Estimates for ideal, clean interfaces

compound; theory; remark; work of separation [J m-2]
Sc(0001) on CoSi2(111) (fluorite structure); ML-estimated r²SCAN+rVV10; this method has passed no lab check, and failed one on pairs that react; 3.93
P4/mmm CoPt(001) on P3̄m1 SiTe₂(011̄1); ML-estimated r²SCAN+rVV10; -; 3.41
Cmcm Ca₃VN₃(100) on Pca2₁ HfO₂(100); ML-estimated r²SCAN+rVV10; -; 1.4
Fddd TiSi2(001) on R-3m CuAlO2(11-20); ML-estimated r²SCAN+rVV10; this method failed a lab check: work of separation; 1.45
P63mc MgTe(11-20) on R-3c PrAlO3(01-12); ML-estimated r²SCAN+rVV10; -; 1.25
Pnma IrSi(011) on P6₃/m Nb₃S₄(112̄0); ML-estimated r²SCAN+rVV10; -; 1.33
P6/mmm TaB₂(101̄1) on Fd3̄m LuIr₂(111); ML-estimated r²SCAN+rVV10; -; 3.82
Pnma HfSi(001) on I4₁/a BaAu₂O₄(112); ML-estimated r²SCAN+rVV10; this method failed a lab check: work of separation; 4.39